Estimates, from a fitted model

# ML-estimated elastic modulus E [GPa]; ML-estimated bulk modulus [GPa]
MgAl₆Ru₃ = 210 151
AlNb₀.₃Ta₀.₇O₄ = 260 197
Cd2Re = 130 104
Co₂Cu = 180 163
Ti₁.₇₈V₁.₂₂AlC₂ = 310 178
SrSm₂Bi₂O₇ = 110 82
LiMnAsO₄ = 100 87
Mg3Sb1.5Pb0.245Sn0.245Te0.01 = 44 41.2
Fm-3m V0.08Nb0.92C0.87 = 450 282
Fe₄C = 180 170
K₄Ru₂OF₁₀ = 39 31.8
Ta₂.₄V₁.₆C₂.₆₈ = 370 272
Si₆H₈AuO₃ = 32 19.6
Ti₀.₃In₀.₇ = 120 83
Co₂Si₀.₈₅Ge₀.₁₅O₄ = 160 150
Ta₀.₅₄Fe₀.₃Al₀.₁₅₃₆Ga₀.₀₀₆₄ = 250 218
Ti0.59Zr0.41B2 = 551 241
RuV₂O₇ = 80 63
Fe₀.₇Pd₀.₃ = 150 142
GdF₂ = 90 82
VHf4FO4 = 230 183
La0.05Y0.95CoSb = 130 96
Hf3Zr2NbRuC7 = 410 247
NaGd2Pd3O6 = 130 131